ML estimates:

Zn$_3$BeSe$_4$ [P$\bar{4}$3m] was studied in ML-DFT-r2SCAN, where its Young's modulus (Y) equals 88 GPa.
CuScSi [P6$_3$/mmc] was studied in ML-DFT-r2SCAN, where its Young's modulus (Y) equals 171 GPa.
Within ML-DFT-r2SCAN, Al$_3$Rh$_2$Ni [C2/m] is found to have a Young's modulus (Y) of 226 GPa.
SnGaInTa$_2$Te$_3$S$_3$ [P3m1] was studied in ML-DFT-r2SCAN, where its Young's modulus (Y) equals 47.3 GPa.
CdCu$_2$O$_4$ [Fd$\bar{3}$m] was studied in ML-r2SCAN+U, where its Young's modulus (Y) equals 118 GPa.
YMgSiN$_3$ [R3m] was studied in ML-DFT-r2SCAN, where its Young's modulus (Y) equals 226 GPa.
Within ML-DFT-r2SCAN, Y$_6$SiO$_{12}$ [R$\bar{3}$] is found to have a Young's modulus (Y) of 175 GPa.
manganese metagermanate (MnGeO$_3$) [Pbcn] was studied in ML-r2SCAN+U, where its Young's modulus (Y) equals 147 GPa.
Within ML-DFT-r2SCAN, Y$_4$Te$_5$ [I4/m] is found to have a Young's modulus (Y) of 72 GPa.
Pa$_3$Ge [Pm$\bar{3}$m] was studied in ML-DFT-r2SCAN, where its Young's modulus (Y) equals 138 GPa.
Within ML-DFT-r2SCAN, In$_2$BeYSrSi$_3$ [P3m1] is found to have a Young's modulus (Y) of 92 GPa.
AuS$_2$ [Pbcn] was studied in ML-DFT-r2SCAN, where its Young's modulus (Y) equals 32.1 GPa.